Estimated by a model fitted to DFT

## Sc3InN (110) (Pm-3m)/CaTiO3 (001) (Pnma) junction
ML-predicted r2SCAN+rVV10 results
remark: this method failed a lab check: work of separation
work of separation: 1.7 J/m2